ML-hybrid DFT (HSE06) gives orthorhombic Sr₇V₂Co₃B₄O₂₁ in Fdd2, No. 43 a predicted VBM–CBM gap of 2.95 eV.
ML-hybrid DFT (HSE06) gives Mg7NpPt24O48 in Cmmm a predicted VBM–CBM gap of 0.88 eV.
ML-DD-RSH-CAM with spin-orbit coupling gives monoclinic SrCu₃Se₄S₆ in Cm, No. 8 a predicted VBM–CBM gap of 1.31 eV.
ML-HSEsol gives tetragonal Li₂Mg₄BeSe₆ in I-4, No. 82 a predicted VBM–CBM gap of 3.88 eV.
ML-hybrid DFT (HSE06) gives triclinic ordered Mg₀.₄Zn₀.₆Se₀.₂S₀.₈ in P1, No. 1 a predicted VBM–CBM gap of 3.61 eV.
ML-hybrid DFT (HSE06) gives monoclinic Be₂NbN₃ in Cc, No. 9 a predicted VBM–CBM gap of 2.78 eV.
ML-hybrid DFT (HSE06) predicts that monoclinic KCuAl(VO₄)₂ in P2₁/c, No. 14 has a predicted VBM–CBM gap of 3.69 eV.
ML-HSEsol predicts that Hg27Cd8PoTe36 in Pm has a predicted VBM–CBM gap of 0.28 eV.
ML-hybrid DFT (HSE06) predicts that PrSb2S5 in P-3c1 (remark: 4f levels left out) has a predicted VBM–CBM gap of 0.11 eV.
ML-hybrid DFT (HSE06) gives AcO2 in Pnma a predicted VBM–CBM gap of 4.31 eV.
ML-hybrid DFT (HSE06) predicts that orthorhombic Co₂SiO₅ in Cmc2₁, No. 36 has a predicted VBM–CBM gap of 2.94 eV.
ML-hybrid DFT (HSE06) predicts that monoclinic ordered Hg₀.₅Mg₀.₅Te in Cm, No. 8 has a predicted VBM–CBM gap of 1.39 eV.
ML-DD-RSH-CAM with spin-orbit coupling gives orthorhombic Mg₆Cu₃B₇S₁₈ in Pmn2₁, No. 31 a predicted VBM–CBM gap of 4.15 eV.
ML-hybrid DFT (HSE06) predicts that SrHfSi3O9 in P-6c2 has a predicted VBM–CBM gap of 6.55 eV.
ML-GW (G0W0 from r2SCAN) predicts that Ba3Sb2 in P-3m1 has a predicted VBM–CBM gap of 1.14 eV.
ML-hybrid DFT (HSE06) gives monoclinic C₅H₁₄BLiO₄ in P2₁, No. 4 a predicted VBM–CBM gap of 7.29 eV.
ML-hybrid DFT (HSE06) predicts that tetragonal Y₄Te₃As in I4/mmm, No. 139 has a predicted VBM–CBM gap of 0.00 eV.
ML-DD-r2SCANH with spin-orbit coupling predicts that trigonal MgTa₂O₆ in P321, No. 150 has a predicted VBM–CBM gap of 5.82 eV.
ML-hybrid DFT (HSE06) predicts that orthorhombic BSeF in Amm2, No. 38 has a predicted VBM–CBM gap of 2.97 eV.
ML-G0W0 with spin-orbit coupling gives tetragonal AlIn₂Cu₃SiHg₂S₁₀ in I-4, No. 82 a predicted VBM–CBM gap of 1.30 eV.
ML-hybrid DFT (HSE06) gives monoclinic RbGdP₄O₁₂ in P2₁/c, No. 14 a predicted VBM–CBM gap of 7.50 eV.
ML-DD-r2SCANH with spin-orbit coupling gives tetragonal La₃Dy₂Ga₃O₁₂ in I4₁/acd, No. 142 (remark: 4f levels left out) a predicted VBM–CBM gap of 6.23 eV.
ML-HSEsol gives Ca5Pb2MgI16 in Cm a predicted VBM–CBM gap of 3.67 eV.
ML-hybrid DFT (HSE06) predicts that monoclinic Li₃Cd₁₅As₉S₂O in Cc, No. 9 has a predicted VBM–CBM gap of 0.36 eV.
ML-hybrid DFT (HSE06) gives tetragonal Na₉Ga₆Si₃P₁₃ in P4/mmm, No. 123 a predicted VBM–CBM gap of 1.29 eV.
ML-hybrid DFT (HSE06) gives V2(MgO4)3 in C2 a predicted VBM–CBM gap of 3.86 eV.
ML-hybrid DFT (HSE06) predicts that CsCdAsSe3 in P21/c has a predicted VBM–CBM gap of 2.75 eV.
ML-hybrid DFT (HSE06) gives tetragonal La₂Mo₂O₇ in I4₁/a, No. 88 a predicted VBM–CBM gap of 0.90 eV.
ML-hybrid DFT (HSE06) predicts that monoclinic Na₂Li₂Ba₂CaSi₂N₆ in Cm, No. 8 has a predicted VBM–CBM gap of 2.85 eV.
ML-hybrid DFT (HSE06) predicts that monoclinic Sr₃Gd₉Al₁₃Si₇O₄₄N₄ in C2, No. 5 has a predicted VBM–CBM gap of 4.24 eV.
ML-hybrid DFT (HSE06) predicts that monoclinic Ga(OH)₂Cl·2H₂O in C2/c, No. 15 has a predicted VBM–CBM gap of 6.31 eV.
ML-hybrid DFT (HSE06) predicts that triclinic YBiIn₁₅C₁₁N₁₅H₂₆Te₃ in P1, No. 1 has a predicted VBM–CBM gap of 1.58 eV.